Calculated results with some random noise added

2H-MoS2 in #194, complex formed by a Se substitutional on S and a Mo vacancy | approximate HSE (remark: Se_S–v_Mo(-3) may not be converged; v_Mo(-3) may not be converged) | binding energy (positive if they attract) (Se_S(0) + v_Mo(-3) → Se_S–v_Mo(-3)): 0.45 eV
monoclinic HfO2 in P21/c, Y on Hf's site next to Zr on Hf's site | approximate HSE | binding energy (positive if they attract) (Y_Hf(0) + Zr_Hf(0) → Y_Hf–Zr_Hf(0)): -0.43 eV
wurtzite GaN, complex formed by a C substitutional on Ga and a Fe substitutional on Ga | approximate HSE | binding energy (positive if they attract) (C_Ga(+1) + Fe_Ga(-1) → C_Ga–Fe_Ga(0)): 0.73 eV
rhombohedral perovskite LaAlO3, complex formed by a N substitutional on O and an Al vacancy | approximate HSE | binding energy (positive if they attract) (N_O(0) + v_Al(-3) → N_O–v_Al(-3)): 0.08 eV
anatase TiO2 in I41/amd, N on O's site next to interstitial H | approximate HSE | binding energy (positive if they attract) (Fermi level at the conduction band's bottom): 0.58 eV
theta-Al2O3, complex formed by a F substitutional on O and a Mg substitutional on Al | approximate HSE | binding energy (positive if they attract) (F_O(+1) + Mg_Al(0) → F_O–Mg_Al(+1)): -0.01 eV
InGaZnO4 in #10, complex formed by a Sn substitutional on Ga and a Zn vacancy, alloy in an ordered configuration | approximate HSE (remark: the host may rearrange around Sn_Ga–v_Zn(+2); a lower state of Sn_Ga–v_Zn(+2) may be missing; the host may rearrange around v_Zn(+1); a lower state of v_Zn(+1) may be missing) | binding energy (positive if they attract) (Sn_Ga(+1) + v_Zn(+1) → Sn_Ga–v_Zn(+2)): 0.5 eV
monoclinic ZrO2, complex formed by a C substitutional on O and a La substitutional on Zr | approximate HSE | binding energy (positive if they attract) (C_O(-2) + La_Zr(-1) → C_O–La_Zr(-3)): -1.26 eV
cuprite (Cu2O), complex formed by a Mg substitutional on Cu and a Zn substitutional on Cu | approximate HSE (remark: the host may rearrange around Mg_Cu–Zn_Cu(0)) | binding energy (positive if they attract) (Mg_Cu(0) + Zn_Cu(0) → Mg_Cu–Zn_Cu(0)): 1.1 eV
A-La2O3, complex formed by an Al substitutional on La and a Sr substitutional on La | approximate HSE (remark: the host may rearrange around Al_La–Sr_La(+1)) | binding energy (positive if they attract) (Al_La(+1) + Sr_La(0) → Al_La–Sr_La(+1)): 0.5 eV
bixbyite In2O3 in #206, complex formed by a F substitutional on O and a N substitutional on O | approximate HSE (remark: F_O–N_O(+5) may not be converged) | binding energy (positive if they attract) (F_O(+1) + N_O(+4) → F_O–N_O(+5)): -1.51 eV
β-Ga2O3 in C2/m, Ca on Ga's site next to Zn on Ga's site | approximate HSE | binding energy (positive if they attract) (Ca_Ga(-1) + Zn_Ga(-1) → Ca_Ga–Zn_Ga(-2)): -0.75 eV
β-Si3N4, complex formed by a B substitutional on Si and a C substitutional on N | approximate HSE | binding energy (positive if they attract) (B_Si(0) + C_N(+1) → B_Si–C_N(+1)): 1.24 eV
ZrSiO4 in #141, complex formed by a F substitutional on O and a La substitutional on Zr | approximate HSE | binding energy (positive if they attract) (F_O(+1) + La_Zr(-1) → F_O–La_Zr(0)): 0.54 eV
2H-WSe2 in #194, complex formed by a Nb substitutional on W and an O substitutional on Se | approximate HSE | binding energy (positive if they attract) (Nb_W(-1) + O_Se(0) + h⁺ → Nb_W–O_Se(0)): 0.02 eV
wurtzite AlN in P63mc, Ca on Al's site next to a vacancy of N | approximate HSE | binding energy (positive if they attract) (Ca_Al(-1) + v_N(+1) → Ca_Al–v_N(0)): 1.83 eV
4H-SiC in P63mc, C on Si's site next to Cl on C's site | approximate HSE (remark: C_Si–Cl_C(-1) can rearrange into a lower defect; C_Si–Cl_C can rearrange into a lower defect) | binding energy (positive if they attract) (C_Si(0) + Cl_C(-1) → C_Si–Cl_C(-1)): 2.69 eV
wurtzite BeO in #186, complex formed by interstitial H and interstitial H | approximate HSE | binding energy (positive if they attract) (Fermi level at mid-gap): 1.07 eV
diamond cubic Si in Fd-3m, Ge on Si's site next to interstitial Cl | approximate HSE | binding energy (positive if they attract) (Ge_Si(0) + Cl_i(0) → Ge_Si–Cl_i(0)): -0.46 eV
quartz (SiO2) in #154, complex formed by a C substitutional on Si and an O vacancy | approximate HSE | binding energy (positive if they attract) (C_Si(0) + v_O(-1) → C_Si–v_O(-1)): 1.41 eV
2H-WS2, complex formed by a Mo substitutional on W and an O substitutional on S | approximate HSE | binding energy (positive if they attract) (Fermi level at the conduction band's bottom): 0.19 eV
argutite (GeO2), complex formed by an Al substitutional on Ge and a Sb substitutional on Ge | approximate HSE | binding energy (positive if they attract) (between neutral defects): 3.79 eV
C-type Y2O3, complex formed by an Al substitutional on Y and a Zr substitutional on Y | approximate HSE | binding energy (positive if they attract) (Fermi level at mid-gap): 0.25 eV
α-SnO in P4/nmm, Y on Sn's site next to Y on Sn's site | approximate HSE | binding energy (positive if they attract) (Y_Sn(+1) + Y_Sn(+1) → Y_Sn–Y_Sn(+2)): 0.41 eV